Surrogate-model predictions (not simulated directly)

formula	space group	system	method	remark	result
amorphous Ga67In19Zn9Al5 oxide	-	-	ML-DFT-r2SCAN	a learned potential made the glass	DC dielectric constant 12.2
La3MgCuNiO9	P21/c	-	ML-r2SCAN+U	-	ΔEf -2.63 eV/atom
La6C2Au	C2/m	-	ML-DFT-r2SCAN	-	G 12.7 GPa
HfSnO4 (101)	I-4m2	-	ML-DFT-r2SCAN	-	IP 7.01 eV
Ge3TeS8	R-3m	-	ML-r2SCAN+rVV10	-	G 22.5 GPa
Li3Gd2Ag3S3O3 (-211)	P-1	-	ML-DFT-r2SCAN	-	E_surf 0.60 J m⁻²
CuCoIrO6	P-1	(001) surface	ML-RPBE	-	RPBE ΔE_ads(*H) -1.44 eV
AlRhGa	Imma	-	ML-DFT-r2SCAN	-	G 73 GPa
CaZrF6	P-1	-	ML-GW (G0W0 from r2SCAN)	-	predicted bandgap energy 11.22 eV
In0.75Ga0.25As0.6875P0.3125/AlAsSb (50% Sb) heterojunction, strained to In0.375Al0.625As (001)	-	-	ML-HSE06 + SOC	this method failed a lab check	valence-band offset (In0.75Ga0.25As0.6875P0.3125 minus AlAs0.5Sb0.5) -0.09 eV
CuO	P63mc	Ni-for-Cu substitution, in the growth that favours it most	ML-r2SCAN with HSE06 band edges	further charges may be stable	defect formation energy at mid-gap 0.48 eV
amorphous Al78Sr13Ta9 oxynitride with 40% N	-	-	ML-DFT-r2SCAN	a learned potential made the glass	predicted Eg including tail states 2.90 eV